Within ML-PBEsol with spin–orbit coupling, Sb2 W1 (space group Cmc21, orthorhombic) is found to have an electrical resistivity at 300 K of 71 μΩ-cm.
Within ML-PBEsol, Ga4 Rh3 (space group Pnma, orthorhombic) is found to have an electrical resistivity at 300 K of 37.6 μΩ-cm.
Ag1 Ir1 Sc2 (space group Fm-3m, cubic) was studied in ML-r2SCAN, where its electrical resistivity at 300 K equals 14.2 μΩ-cm.
Within ML-r2SCAN, Ge1 Pd2 Sr1 (space group R-3m, rhombohedral) is found to have an electrical resistivity at 300 K of 14.5 μΩ-cm.
Within ML-r2SCAN, Al1 C3 La3 (space group Amm2, orthorhombic) is found to have an electrical resistivity at 300 K of 106 μΩ-cm.
HfTa4MoAs6 (space group P3m1) was studied in ML-r2SCAN, where its electrical resistivity at 300 K equals 57 μΩ-cm.
Ga1 Si2 Y2 (space group Immm, orthorhombic) was studied in ML-PBEsol, where its electrical resistivity at 300 K equals 27.7 μΩ-cm.
Sc7W9C16 (space group R-3m) was studied in ML-r2SCAN, where its electrical resistivity at 300 K equals 122 μΩ-cm.
Within ML-PBEsol with spin–orbit coupling, Ga9 In1 Ir1 Sn1 Sr3 (space group I4mm, tetragonal) is found to have an electrical resistivity at 300 K of 34.5 μΩ-cm.
Nd3MgO (space group Pm-3m) was studied in ML-r2SCAN, where its electrical resistivity at 300 K equals 28.3 μΩ-cm.
Within ML-r2SCAN, Ca1 Ga1 Mn2 (space group Cmcm, orthorhombic) is found to have an electrical resistivity at 300 K of 60 μΩ-cm.
Within ML-PBEsol, Ca4Mg4Si3 (space group C2/c) is found to have an electrical resistivity at 300 K of 71 μΩ-cm.
Rh1 S6 Te5 Ti9 (space group P4mm, tetragonal) was studied in ML-r2SCAN, where its electrical resistivity at 300 K equals 101 μΩ-cm.
La1 Mo2 N9 W4 (space group Amm2, orthorhombic) was studied in ML-PBEsol, where its electrical resistivity at 300 K equals 83 μΩ-cm.
Ag1 Au1 Tm1 (space group P-1, triclinic) was studied in ML-r2SCAN, where its electrical resistivity at 300 K equals 16.8 μΩ-cm.
Ti2InN (space group P63/mmc) was studied in ML-r2SCAN, where its electrical resistivity at 300 K equals 31.2 μΩ-cm.
Within ML-r2SCAN, Ag15 Pd2 Sr2 (space group R-3m, rhombohedral) is found to have an electrical resistivity at 300 K of 7.5 μΩ-cm.
Within ML-r2SCAN, Ag1 Ga1 Li2 W3 (space group I-4, tetragonal) is found to have an electrical resistivity at 300 K of 32.9 μΩ-cm.
Ni3Sb (space group I41/amd) was studied in ML-r2SCAN, where its electrical resistivity at 300 K equals 12.2 μΩ-cm.
Within ML-PBEsol with spin–orbit coupling, Al4 Ga7 Gd7 Ni1 Rh10 (space group P4/mbm, tetragonal) is found to have an electrical resistivity at 300 K of 73 μΩ-cm.
In5 Rh3 Y2 (space group Cmc21, orthorhombic) was studied in ML-r2SCAN, where its electrical resistivity at 300 K equals 61 μΩ-cm.
LaZr3As2 (space group P63/mmc) was studied in ML-r2SCAN, where its electrical resistivity at 300 K equals 71 μΩ-cm.
Within ML-r2SCAN, Y10NiCd3 (space group P63/mmc) is found to have an electrical resistivity at 300 K of 198 μΩ-cm.
Ca3 Ge4 Ni4 (space group Immm, orthorhombic) was studied in ML-r2SCAN, where its electrical resistivity at 300 K equals 32.0 μΩ-cm.